Estimates for ideal, clean interfaces

Calculations on fcc Cu (111) with a hexagonal ZrNi<sub>3</sub> (10-10) overlayer with surrogate r2SCAN+rVV10 yield a work of separation of 4 J m⁻².
With surrogate r2SCAN+rVV10, we obtain for R-3m B6As(10-11) on P2/c InNbO4(110) a work of separation of 2.3 J m⁻².
With surrogate r2SCAN+rVV10, we obtain for P-3m1 HfS2(0001) on P21/c PrCuS2(001) a work of separation of 0.3 J m⁻².
Calculations on tetragonal Pb<sub>2</sub>ZrTiO<sub>6</sub> (110) [perovskite (100)] with a hexagonal Ru (10-10) overlayer with surrogate r2SCAN+rVV10 (remark: this method failed a lab check: work of separation) yield a work of separation of 2.1 J m⁻².
With surrogate r2SCAN+rVV10, we obtain for R-3c LaAlO3(11-20) on Pnma GdAlO3(100) a work of separation of 3.8 J m⁻².
Calculations on V (110) deposited on Co-ended CoSi (111) with surrogate r2SCAN+rVV10 (remark: this method has passed no lab check, and failed one on pairs that react) yield a work of separation of 4.7 J m⁻².
Calculations on cubic MgPd (110) with a MgCu2-type YPt<sub>2</sub> (110) overlayer with surrogate r2SCAN+rVV10 yield a work of separation of 2.5 J m⁻².
Calculations on Pm-3m ScAl3(110) on Pm-3m Ti3InN(110) with surrogate r2SCAN+rVV10 yield a work of separation of 4.3 J m⁻².
With surrogate r2SCAN+rVV10, we obtain for tetragonal CuInSe<sub>2</sub> (110) with an orthorhombic LaRh (001) overlayer (remark: this method failed a lab check: work of separation) a work of separation of 1.9 J m⁻².
Calculations on rhombohedral NdAlO<sub>3</sub> (01-12) with an orthorhombic NaAlF<sub>4</sub> (010) overlayer with surrogate r2SCAN+rVV10 yield a work of separation of 1.1 J m⁻².
Calculations on P4/mmm MnGa(001) on Fm-3m Ni(111) with surrogate r2SCAN+rVV10 yield a work of separation of 4.5 J m⁻².
Calculations on cubic ZnGa<sub>2</sub>O<sub>4</sub> (110) with a cubic LaH<sub>2</sub> (110) overlayer with surrogate r2SCAN+rVV10 (remark: this method failed a lab check: work of separation) yield a work of separation of 2.9 J m⁻².
With surrogate r2SCAN+rVV10, we obtain for tetragonal Ag<sub>2</sub>BaGeS<sub>4</sub> (110) with a tetragonal YSi<sub>2</sub> (101) overlayer (remark: this method failed a lab check: work of separation) a work of separation of 1.5 J m⁻².
With surrogate r2SCAN+rVV10, we obtain for rhombohedral LaAlO<sub>3</sub> (0001) with a B2 HoHg (111) overlayer (remark: this method failed a lab check: work of separation) a work of separation of 1.8 J m⁻².
Calculations on bcc Cr (110) with a pyrite-type PdAs<sub>2</sub> (110) overlayer with surrogate r2SCAN+rVV10 yield a work of separation of 3.1 J m⁻².
Calculations on tetragonal Ta<sub>2</sub>B (211) with an orthorhombic VB (010) overlayer with surrogate r2SCAN+rVV10 yield a work of separation of 5.6 J m⁻².
Calculations on B2 TlCl (100) with an orthorhombic perovskite NaMgF<sub>3</sub> (101) overlayer with surrogate r2SCAN+rVV10 yield a work of separation of 0.3 J m⁻².
Calculations on TaN (11-20) (P-62m) with a hexagonal Nb<sub>2</sub>GaC (0001) overlayer with surrogate r2SCAN+rVV10 yield a work of separation of 4.5 J m⁻².
Calculations on trigonal Ti<sub>6</sub>O (0001) with a cubic TmAu (111) overlayer with surrogate r2SCAN+rVV10 yield a work of separation of 3.2 J m⁻².
With surrogate r2SCAN+rVV10, we obtain for tetragonal AgAlS<sub>2</sub> (101) with an inverse perovskite Ti<sub>3</sub>AlN (110) overlayer (remark: this method failed a lab check: work of separation) a work of separation of 2.9 J m⁻².
With surrogate r2SCAN+rVV10, we obtain for orthorhombic KCuO<sub>2</sub> (110) with a hexagonal MoC (10-11) overlayer (remark: this method failed a lab check: work of separation) a work of separation of 2.5 J m⁻².
With surrogate r2SCAN+rVV10, we obtain for face-centered cubic Pb (111) with a cubic ThN (100) overlayer a work of separation of 1.4 J m⁻².
With surrogate r2SCAN+rVV10, we obtain for rhombohedral CuGaO<sub>2</sub> (01-12) with a tetragonal Nb<sub>4</sub>N<sub>5</sub> (100) overlayer (remark: this method failed a lab check: work of separation) a work of separation of 1.2 J m⁻².
Calculations on Fm-3m Th(111) on P-62m TaN(10-11) with surrogate r2SCAN+rVV10 yield a work of separation of 3.3 J m⁻².